# Surrogate-model predictions for known or invented materials

ML-DFT (r2SCAN) predicts that orthorhombic SnCo₄La (Cmmm) has a ΔEf of -0.07 eV/atom.